crystal	symmetry	system	theory	remark	result
rubidium rhenium oxide (Rb3ReO5)	P21, monoclinic	-	ML-r²SCAN0	-	static dielectric constant 7
Zr3C2Cl2	P-3m1	(01-11) surface	ML-r²SCAN+D4	-	γ_surf 0.7 J m⁻²
Rb3NbO(HF2)F5	C2/c, monoclinic	-	ML-HSE06	-	ε_∞ 2.1
1L-GaS in contact with Os (0001)	-	-	ML-r²SCAN+rVV10	-	ideal work of separation (unrelaxed) 1.0 J m⁻²
Nb5Au	Cmmm	(151) surface	ML-r2SCAN	-	γ_surf 2.3 J m⁻²
Y4OsI4	C2/c	-	ML-HSE06	-	ε_∞ 7.9
Pmc21 ScAlN2(010) [wurtzite (10-10)] on Pnma LaScO3(100)	-	-	ML-r²SCAN+rVV10	this method failed a lab check	work of interfacial separation 1.9 J m⁻²
TaN (110) (rock salt type)–Pb (001) interface	-	-	ML-r²SCAN+rVV10	this method failed a lab check	work of separation (WoS) 1.9 J m⁻²